Surrogate-model predictions

* orthorhombic N$_2$OSi$_2$ in Cmc2$_1$, interstitial carbon diffusion, doubly positive: estimated HSE06 migration barrier 1.4 eV
* α-quartz O$_2$Si in P3$_2$21, interstitial gallium diffusion, triply positive: ML-estimated r²SCAN migration barrier 0.2 eV
* BeO in P63mc, Se migration by the vacancy mechanism, wurtzite, on O's site, paired with a vacancy of O, charge +2: ML-estimated r²SCAN migration barrier 3.56 eV
* bixbyite In$_2$O$_3$ in Ia-3, interstitial molybdenum diffusion, net charge +4: ML-estimated r²SCAN migration barrier 1.53 eV
* garnet Al$_5$O$_{12}$Y$_3$ in Ia-3d, interstitial palladium diffusion, net charge 0: ML-predicted r²SCAN migration barrier 0.59 eV
* β-Ga$_2$O$_3$ in C2/m, vacancy-assisted diffusion of substitutional bromine on oxygen sites, singly positive: estimated r²SCAN migration barrier 3.58 eV
* α-quartz GeO$_2$ in P3$_1$21, interstitial antimony diffusion, net charge +5: surrogate HSE06 migration barrier 1.34 eV
* AsGa, interstitial tungsten diffusion, net charge 0: ML-estimated r²SCAN migration barrier 1.24 eV
* θ-Al$_2$O$_3$ in C2/m, interstitial iron diffusion, net charge 0: ML-estimated HSE06 migration barrier 0.14 eV
* diamond-cubic C in Fd-3m, vacancy-assisted diffusion of substitutional oxygen on carbon sites, net charge 0: ML-predicted r²SCAN migration barrier 6.27 eV
* WC-type NTa in P-6m2, vacancy-assisted diffusion of substitutional indium on nitrogen sites: ML-r²SCAN migration barrier 5.23 eV
* ordered zinc-blende GeSi in F-43m, interstitial aluminum diffusion, triply positive: ML-estimated r²SCAN migration barrier 0.93 eV